Estimates, from a fitted model

# ML-estimated band gap energy [eV]; ML-estimated shear modulus [GPa]
Cd<sub>3</sub>Ga<sub>2</sub>Sb<sub>2</sub>As<sub>2</sub> is 0.54 25
LiPO<sub>2</sub> is 6.34 21
CdTl4S4GeSe is 1.89 12
BaYGe<sub>4</sub>N<sub>7</sub> is 3.46 79
La<sub>2</sub>NBr<sub>3</sub> is 3.74 19
IrSe<sub>0.1</sub>S<sub>1.9</sub> is 0.87 61
VGeSe<sub>3</sub> is 0.85 22
Nd<sub>7</sub>Cl<sub>9</sub>O<sub>6</sub> is 4.74 36
Mn2TeSeO7 is 3.14 34
Lu<sub>0.67</sub>Sm<sub>0.33</sub>PO<sub>4</sub> is 8.06 64
Cs<sub>3</sub>La<sub>2</sub>I<sub>9</sub> (P6<sub>3</sub>/mmc, #194) is 3.90 5.9
Li<sub>3</sub>WF<sub>0.1</sub>Cl<sub>0.9</sub>O<sub>4</sub> is 5.21 24
As<sub>0.42</sub>P<sub>0.58</sub> is 0.22 22
Fe<sub>1.9</sub>Al<sub>0.1</sub>PO<sub>5</sub> is 1.40 56
MgSiSb<sub>2</sub> is 1.36 22
Be<sub>2</sub>RuO<sub>4</sub> is 1.30 90
AlTlGe<sub>3</sub>Se<sub>8</sub> is 2.13 13
Sr<sub>2</sub>Ca(BO<sub>2</sub>)<sub>6</sub> is 6.82 36
S<sub>5</sub>TiY<sub>2</sub> is 1.18 44
EuCd<sub>0.9</sub>Be<sub>0.1</sub>GeS<sub>4</sub> is 2.50 21
K2Zn(GeSe3)2 is 2.17 12
Cs2AgBiBr5.61I0.39 is 2.20 9
KGaTe<sub>2</sub> is 1.65 12
PrZn<sub>2</sub>IO<sub>3</sub> is 3.67 30
Cs<sub>3</sub>AsW<sub>3</sub>Se<sub>0.06</sub>O<sub>12.94</sub> is 3.35 25
SrSi<sub>0.01</sub>Sn<sub>0.99</sub>HgS<sub>4</sub> is 2.69 18
S0.1Mo0.9O3 is 2.87 33
B<sub>0.2</sub>In<sub>0.8</sub>Bi<sub>2</sub>IO<sub>4</sub> (P4/mmm, #123) is 2.07 31
LaInBi2O5F2 is 2.89 40
Sr0.56Pb0.44S is 1.88 30
V<sub>0.92</sub>Sb<sub>0.92</sub>S<sub>0.8</sub>O<sub>3.2</sub> is 1.74 24
CsCO<sub>3</sub> is 5.72 6.4